Values estimated by a neural network for materials that may not exist:

Calculations on amorphous Ta0.56B0.44O2.06 with ML-r2SCAN with HSE06's shift (remark: a learned potential made the glass; this method failed a lab check) yield a predicted Tauc-plot optical bandgap of 4.9 eV.

With ML-r2SCAN with HSE06's shift, we obtain for amorphous silicon barium oxynitride (Si0.77Ba0.23O1.077N0.462) (remark: a learned potential made the glass; this method failed a lab check) a predicted Tauc-plot optical bandgap of 5.1 eV.

With ML-r2SCAN with HSE06's shift, we obtain for amorphous Ba43Se19Te38 (remark: a learned potential made the glass; this method failed a lab check) a predicted Tauc-plot optical bandgap of 2.1 eV.

With ML-r2SCAN with HSE06's shift, we obtain for amorphous Sn73Ti21Si6 oxide (remark: a learned potential made the glass; this method failed a lab check) a predicted Tauc-plot optical bandgap of 3.2 eV.

Calculations on amorphous Y0.63Ta0.28Al0.09O1.78 with ML-r2SCAN with HSE06's shift (remark: a learned potential made the glass; this method failed a lab check) yield a predicted Tauc-plot optical bandgap of 5.1 eV.

Calculations on amorphous Ga0.75Al0.21W0.04O1.56 with ML-r2SCAN with HSE06's shift (remark: a learned potential made the glass; this method failed a lab check) yield a predicted Tauc-plot optical bandgap of 3.9 eV.

Calculations on amorphous Hf0.55Al0.4Sr0.05O1.75 with ML-r2SCAN with HSE06's shift (remark: a learned potential made the glass; this method failed a lab check) yield a predicted Tauc-plot optical bandgap of 5.7 eV.

With ML-r2SCAN with HSE06's shift, we obtain for amorphous Al0.65Ca0.2Si0.15O1.48 (remark: a learned potential made the glass; this method failed a lab check) a predicted Tauc-plot optical bandgap of 5.8 eV.

With ML-r2SCAN with HSE06's shift, we obtain for amorphous Te0.64Nb0.26Ti0.1O2.13 (remark: a learned potential made the glass; this method failed a lab check) a predicted Tauc-plot optical bandgap of 3.6 eV.

With ML-r2SCAN with HSE06's shift, we obtain for amorphous titanium yttrium boron oxynitride (Ti0.55Y0.29B0.16O0.676N0.733) (remark: a learned potential made the glass; this method failed a lab check) a predicted Tauc-plot optical bandgap of 3.1 eV.

With ML-r2SCAN with HSE06's shift, we obtain for amorphous Hf0.85Na0.1Sn0.05O1.85 (remark: a learned potential made the glass; this method failed a lab check) a predicted Tauc-plot optical bandgap of 5.2 eV.

With ML-r2SCAN with HSE06's shift, we obtain for amorphous As55Ge8Se37 (remark: a learned potential made the glass; this method failed a lab check) a predicted Tauc-plot optical bandgap of 1.2 eV.

Calculations on amorphous Sc0.57Hf0.43O1.71 with ML-r2SCAN with HSE06's shift (remark: a learned potential made the glass; this method failed a lab check) yield a predicted Tauc-plot optical bandgap of 5.4 eV.

With ML-r2SCAN with HSE06's shift, we obtain for amorphous S0.39Se0.32Ge0.19B0.1 (remark: a learned potential made the glass; this method failed a lab check) a predicted Tauc-plot optical bandgap of 2.0 eV.

Calculations on amorphous Se0.82Ge0.11Sb0.07 with ML-r2SCAN with HSE06's shift (remark: a learned potential made the glass; this method failed a lab check) yield a predicted Tauc-plot optical bandgap of 1.5 eV.

Calculations on amorphous Y0.73B0.18Ti0.09O1.55 with ML-r2SCAN with HSE06's shift (remark: a learned potential made the glass; this method failed a lab check) yield a predicted Tauc-plot optical bandgap of 4.6 eV.

Calculations on amorphous Co47Ge33Si20 oxide with ML-r2SCAN with HSE06's shift (remark: a learned potential made the glass; this method failed a lab check) yield a predicted Tauc-plot optical bandgap of 4.4 eV.

Calculations on amorphous Cr44Hf42Na14 oxide with ML-r2SCAN with HSE06's shift (remark: a learned potential made the glass; this method failed a lab check) yield a predicted Tauc-plot optical bandgap of 3.9 eV.

Calculations on amorphous Ta0.73Zr0.15Hf0.12O2.36 with ML-r2SCAN with HSE06's shift (remark: a learned potential made the glass; this method failed a lab check) yield a predicted Tauc-plot optical bandgap of 4.7 eV.

Calculations on amorphous Al56Si31B13 oxide with ML-r2SCAN with HSE06's shift (remark: a learned potential made the glass; this method failed a lab check) yield a predicted Tauc-plot optical bandgap of 6.3 eV.

Calculations on amorphous Ge0.34B0.25Si0.22Al0.19O1.78 with ML-r2SCAN with HSE06's shift (remark: a learned potential made the glass; this method failed a lab check) yield a predicted Tauc-plot optical bandgap of 5.4 eV.

Calculations on amorphous Ge0.64Sb0.22Te0.14 with ML-r2SCAN with HSE06's shift (remark: a learned potential made the glass; this method failed a lab check) yield a predicted Tauc-plot optical bandgap of 0.3 eV.

With ML-r2SCAN with HSE06's shift, we obtain for amorphous Ba0.56Pb0.41Bi0.03O1.02 (remark: a learned potential made the glass; this method failed a lab check) a predicted Tauc-plot optical bandgap of 2.6 eV.

With ML-r2SCAN with HSE06's shift, we obtain for amorphous Si59B20Cr15Li6 oxide (remark: a learned potential made the glass; this method failed a lab check) a predicted Tauc-plot optical bandgap of 4.8 eV.

Calculations on amorphous Ge21Zn4Se75 with ML-r2SCAN with HSE06's shift (remark: a learned potential made the glass; this method failed a lab check) yield a predicted Tauc-plot optical bandgap of 1.7 eV.

With ML-r2SCAN with HSE06's shift, we obtain for amorphous Hf0.59Ba0.41O1.59 (remark: a learned potential made the glass; this method failed a lab check) a predicted Tauc-plot optical bandgap of 5.3 eV.

Calculations on amorphous yttrium silicon oxynitride (Y0.56Si0.44O1.23N0.327) with ML-r2SCAN with HSE06's shift (remark: a learned potential made the glass; this method failed a lab check) yield a predicted Tauc-plot optical bandgap of 4.7 eV.

Calculations on amorphous Hf0.71Zr0.16Si0.13Ox with ML-r2SCAN with HSE06's shift (remark: a learned potential made the glass; this method failed a lab check) yield a predicted Tauc-plot optical bandgap of 5.4 eV.

With ML-r2SCAN with HSE06's shift, we obtain for amorphous Te0.46As0.31Sb0.14Ge0.09 (remark: a learned potential made the glass; this method failed a lab check) a predicted Tauc-plot optical bandgap of 0.6 eV.

Calculations on In0.83Sb0.09Si0.08 glass with ML-r2SCAN with HSE06's shift (remark: a learned potential made the glass; this method failed a lab check) yield a predicted Tauc-plot optical bandgap of 0.8 eV.

Calculations on amorphous Si0.47Li0.32Al0.15B0.06O1.42 with ML-r2SCAN with HSE06's shift (remark: a learned potential made the glass; this method failed a lab check) yield a predicted Tauc-plot optical bandgap of 6.7 eV.

Calculations on amorphous aluminum silicon boron oxynitride (Al0.66Si0.24B0.1O0.932N0.459) with ML-r2SCAN with HSE06's shift (remark: a learned potential made the glass; this method failed a lab check) yield a predicted Tauc-plot optical bandgap of 5.1 eV.